Estimated by a model fitted to DFT

{"compound": "Zr9S2(001) (I41/amd) on tungsten monoboride (001) (I41/amd)", "method": "ML-predicted r²SCAN+rVV10", "work of separation (WoS) [J/m2]": 4.1}
{"compound": "barium iodide (001) (Pnma) on cuprous oxide (111) (Pn-3m)", "method": "ML-predicted r²SCAN+rVV10", "work of separation (WoS) [J/m2]": 0.89}
{"compound": "Co2FeAl(100) (Fm-3m) on BaNbO3(110) (Pm-3m)", "method": "ML-predicted r²SCAN+rVV10", "work of separation (WoS) [J/m2]": 1.81}
{"compound": "P63/mcm Hf5Al3N(10-10) on P-6m2 TaN(10-11)", "method": "ML-predicted r²SCAN+rVV10", "work of separation (WoS) [J/m2]": 3.85}
{"compound": "magnesium bromide (0001) (P-3m1) on barium fluoride (111) (Fm-3m)", "method": "ML-predicted r²SCAN+rVV10", "work of separation (WoS) [J/m2]": 0.21}
{"compound": "Nb3Al2C(100) (P4132) on dicobalt silicide (100) (Pnma)", "method": "ML-predicted r²SCAN+rVV10", "work of separation (WoS) [J/m2]": 5.5}
{"compound": "ThRh3(110) (Pm-3m) on Sr3BiN(110) (Pm-3m)", "method": "ML-predicted r²SCAN+rVV10", "remark": "this method failed a lab check: work of separation", "work of separation (WoS) [J/m2]": 2.21}
{"compound": "Fm-3m ScS(100) on Ima2 Ca2Al2O5(110)", "method": "ML-predicted r²SCAN+rVV10", "remark": "this method failed a lab check: work of separation", "work of separation (WoS) [J/m2]": 0.9}
{"compound": "Hf3Te2(001) (I4/mmm) on dinickel germanide (100) (Pnma)", "method": "ML-predicted r²SCAN+rVV10", "work of separation (WoS) [J/m2]": 1.08}
{"compound": "TbMg(100) (Pm-3m) on hafnium disilicide (010) (Cmcm)", "method": "ML-predicted r²SCAN+rVV10", "work of separation (WoS) [J/m2]": 3.88}
{"compound": "YGe3(010) (Cmcm) on InGaO3(0001) (P63/mmc)", "method": "ML-predicted r²SCAN+rVV10", "remark": "this method failed a lab check: work of separation", "work of separation (WoS) [J/m2]": 2.41}
{"compound": "Y5Si3(0001) (P63/mcm) on gallium germanium telluride (0001) (R-3m)", "method": "ML-predicted r²SCAN+rVV10", "remark": "this method failed a lab check: work of separation", "work of separation (WoS) [J/m2]": 1.24}
{"compound": "erbium antimonide (100) (Fm-3m) on barium orthoplumbate (001) (I4/mmm)", "method": "ML-predicted r²SCAN+rVV10", "remark": "this method failed a lab check: work of separation", "work of separation (WoS) [J/m2]": 1.63}
{"compound": "molybdenum ditelluride (0001) (P63/mmc) on Cu2ZnSiTe4(001) (I-42m)", "method": "ML-predicted r²SCAN+rVV10", "work of separation (WoS) [J/m2]": 0.36}
{"compound": "rhenium(10-10) (P63/mmc) on iron platinum (101) (P4/mmm)", "method": "ML-predicted r²SCAN+rVV10", "work of separation (WoS) [J/m2]": 4.77}
{"compound": "P-3m1 Ta2C(10-10) on F-43m InP(100)", "method": "ML-predicted r²SCAN+rVV10", "remark": "this method failed a lab check: work of separation", "work of separation (WoS) [J/m2]": 3.4}